{"formula": "AgCrP2S6 (silver chromium thiophosphate)", "sg": "No. 13", "xc": "ML-r2SCAN+rVV10", "electron band mass [m0]": 5.4}
{"formula": "CsMnPO4·6H2O", "sg": "No. 216", "xc": "ML-r2SCAN+U", "electron band mass [m0]": 0.51}
{"formula": "C10H16InN6NiO2", "sg": "No. 2", "xc": "ML-r2SCAN+rVV10", "electron band mass [m0]": 18.6}
{"formula": "LaLiRb2Cl6", "sg": "No. 225", "xc": "ML-r2SCAN+rVV10", "electron band mass [m0]": 11.4}
{"formula": "W2TiO8", "sg": "No. 8", "xc": "ML-r2SCAN+U", "electron band mass [m0]": 1.13}
{"formula": "C10H8Cl3Br3OS", "sg": "No. 2", "xc": "ML-r2SCAN+rVV10", "electron band mass [m0]": 5.2}
{"formula": "InKO2", "sg": "No. 33", "xc": "ML-r2SCAN+rVV10", "electron band mass [m0]": 0.40}
{"formula": "BiCuKF6", "sg": "No. 62", "xc": "ML-r2SCAN", "electron band mass [m0]": 19.1}